ML-DFT (r2SCAN) predicts that Y12ZrIn3 (P4/mmm, tetragonal) has a predicted band gap of 0.00 eV.